ZnThN2 [P21] by ML-r²SCAN → effective mass of holes 1.05 m0
Ti₂PdS₆ [#2] by ML-r2SCAN+rVV10 → effective mass of holes 0.87 m0
TaCl₄F [#2] by ML-r2SCAN+rVV10 → effective mass of holes 7.6 m0
Co₄Tl₃BaH₁₂Cl₄ [#2] by ML-r2SCAN+U+rVV10 → effective mass of holes 9.3 m0
MoY₃O₆ [#148] by ML-r²SCAN → effective mass of holes 10.0 m0
CrInSbO₆ [#102] by ML-r2SCAN+U → effective mass of holes 3.2 m0
PbAg₂I₄ [#8] by ML-HSE06 with spin-orbit coupling where it matters, averaged at 300 K, over all directions → direction-averaged hole mass from HSE06 0.90 m0
C₂O₂Br₂ [#61] by ML-r2SCAN+rVV10 → effective mass of holes 3.7 m0
AcBS₃ [#33] by ML-r²SCAN → effective mass of holes 2.73 m0
Na₆SrSi₃HgTe₁₀ [#176] by ML-r2SCAN+rVV10 → effective mass of holes 1.45 m0
Li2BaCr2O8 [R-3m] by ML-r²SCAN → effective mass of holes 3.11 m0
LiNbCl₆ (lithium hexachloroniobate) [#1] by ML-r2SCAN+rVV10 → effective mass of holes 4.4 m0
K₂PdI₆O₁₈ [#15] by ML-r²SCAN → effective mass of holes 11.5 m0
CuScNa₂Cl₃F₂₂ [#62] by ML-r²SCAN → effective mass of holes 32.1 m0
RbBrF4 [C2/c] by ML-r²SCAN → effective mass of holes 13.7 m0
BaLa₂IrO₈ [#4] by ML-r²SCAN → effective mass of holes 11.1 m0